Estimated by a model fitted to DFT

crystal & space group & system & functional & remark & result \\
\hline
cubic AsB & F-43m, #216 & substitutional Ge on the B site complexed with Mn in an interstitial position & ML-DFT-HSE06 & - & pair binding energy (positive means attraction) for Ge_B• + Mn_i× -> (Ge_B–Mn_i)• -0.01 eV \\
monoclinic HfO2 & P21/c & N on O's site next to Sc on Hf's site & ML-estimated DFT-HSE06 & - & pair binding energy (positive means attraction) for neutral pair from neutral constituents 1.64 eV \\
molybdenite (MoS2) & P6_3/mmc, #194 & substitutional As on the Mo site complexed with substitutional Y on the Mo site & ML-DFT-HSE06 & - & pair binding energy (positive means attraction) for As_Mo′ + Y_Mo′′ -> (As_Mo–Y_Mo)′′′ -0.36 eV \\
alpha-Al2O3 & R-3c & Li on Al's site next to Na on Al's site & surrogate DFT-HSE06 & shallow levels aren't counted & (+2/+1) double donor level above the valence band 0.3 eV \\
4H-CSi & - & substitutional Co on the C site complexed with N in an interstitial position & estimated DFT-HSE06 & shallow levels aren't counted & (+1/0) donor level above the valence band 1.15 eV \\
AsGa & - & substitutional P on the As site complexed with a vacancy on the Ga sublattice & surrogate DFT-HSE06 & - & pair binding energy (positive means attraction) for n-type limit, EF = Ec 0.1 eV \\
Ge & - & C on a lattice site complexed with C in an interstitial position & estimated DFT-HSE06 & shallow levels aren't counted & (0/−1) acceptor level above the valence band 0.73 eV \\
wurtzite GaN & P63mc & Ni on Ga's site next to Te on N's site & estimated DFT-HSE06 & - & pair binding energy (positive means attraction) for neutral pair from neutral constituents 3.43 eV \\
MgO & - & substitutional Cu on the Mg site complexed with substitutional Li on the Mg site & ML-predicted DFT-HSE06 & - & pair binding energy (positive means attraction) for neutral pair from neutral constituents 1.37 eV \\
hexagonal La2O3 & - & substitutional Ga on the La site complexed with substitutional W on the La site & surrogate DFT-HSE06 & shallow levels aren't counted & (−2/−3) triple acceptor level above the valence band 4.62 eV \\
OZn & - & substitutional Ga on the O site complexed with a vacancy on the Zn sublattice & ML-DFT-HSE06 & shallow levels aren't counted & (+4/+3) transition level above the valence band 0.24 eV \\
alpha-quartz GeO2 & P3121 & F on O's site next to Ti on Ge's site & estimated DFT-HSE06 & shallow levels aren't counted & (+1/−1) transition level above the valence band 4.29 eV \\
zinc-blende GeSi & F-43m, #216 & vacancy on the Si sublattice complexed with K in an interstitial position, ordered alloy phase & ML-predicted DFT-HSE06 & - & pair binding energy (positive means attraction) for V_Si′′ + K_i• -> (V_Si–K_i)′ 1.33 eV \\
Si & - & Ge on a lattice site complexed with Ni on a lattice site & ML-predicted DFT-HSE06 & - & pair binding energy (positive means attraction) for Ge_Si× + Ni_Si′ -> (Ge_Si–Ni_Si)′ 0.03 eV \\
AlN & - & substitutional Si on the Al site complexed with Na in an interstitial position & ML-DFT-HSE06 & - & pair binding energy (positive means attraction) for p-type limit, EF = Ev -0.55 eV \\
rhombohedral perovskite AlLaO3 & - & substitutional In on the Al site complexed with substitutional Sn on the Al site & surrogate DFT-HSE06 & - & pair binding energy (positive means attraction) for In_Al× + Sn_Al• -> (In_Al–Sn_Al)• 0.02 eV \\